Neither calculated nor measured, every value below is a machine-learned model's estimate of what the named method would find. Some random noise has been added.

Turning to an interface holding fluorine at 0.40 monolayer coverage between Cr(110) and NbB(111) (remark: this method has passed no lab check, and failed one on pairs that react), the estimated r2SCAN+rVV10 work of separation (relaxed, with the impurity staying on whichever surface gives the lower energy) amounts to 1.8 J m⁻².
Estimated r2SCAN+rVV10 puts the relaxed work of separation for ZrSiO4(100) covered first with sulfur at 7.6 atoms per nm² and then with Co(0001) (remark: this method failed a lab check: a work of adhesion's change between two substrates) at about 0.4 J m⁻².
This section concerns Ni(111) on AlF3(11-20) with sulfur impurities at 1.2e15 cm⁻² between them (remark: not checked against measurements), whose relaxed separation energy per unit area in estimated DFT (r2SCAN) is 0.0 J m⁻².
For Au(111) on NiGe(011) with 7.5e14 atoms/cm² of sulfur between them (remark: not checked against measurements), the estimated DFT (r2SCAN) interfacial work of separation (both surfaces relaxed, impurity retained by the one that binds it more strongly) is about 0.24 J m⁻².
Density functional theory with estimated r2SCAN+rVV10 puts the work of adhesion (energy per area to part the interface into relaxed surfaces, leaving the impurity where the energy is lower) for Ag(111) deposited over 4.7e14 hydrogen atoms per square centimetre on LiAlO2(100) (remark: this method failed a lab check: a work of adhesion's change between two substrates) at 0.5 J m⁻².
